Machine-learning estimates, not calculations

Crystal, Space group, Case, Functional, Remark, (+/0) thermodynamic transition level above the valence band edge [eV]
polar orthorhombic hafnium oxide, Pca2₁, Co interstitial next to substitutional Ti on the Hf site, ML-predicted HSE06 hybrid DFT, shallow levels aren't counted, 3.48